Surrogate-model predictions

Task: estimate the estimated r2SCAN result for W on the Si site paired with a Si vacancy carrying total charge +2 in SiC in F-43m (3C).
Answer: migration barrier 4.96 eV

Task: estimate the ML-HSE06 result for Zr-site Ga with an adjacent Zr vacancy with charge -5 in ZrO2 (tetragonal).
Answer: kinetic barrier to long-range diffusion 2.59 eV

Task: estimate the ML-r2SCAN result for diffusing Sb interstitials in the -1 charge state in silicon.
Answer: activation energy for migration 0.86 eV